Surrogate-model predictions

| Formula | Functional | Remark | Interfacial work of separation [J/m^2] |
|---|---|---|---|
| LaCd(100) [Pm-3m]/Co2MnSi(110) [Fm-3m] interface | ML-r2SCAN+rVV10 | - | 3 |
| FeSe2(001) [Pnnm]/La4Ti3O12(01-12) [R-3] interface | ML-r2SCAN+rVV10 | - | 0.7 |
| Co2MnSi(110) [Fm-3m]/GeO2(10-10) [P3121] interface | ML-r2SCAN+rVV10 | this method failed a lab check: work of separation | 2.2 |
| Cr2AlC(0001) [P63/mmc]/NaCl(100) [Fm-3m] interface | ML-r2SCAN+rVV10 | this method failed a lab check: work of separation | 0.4 |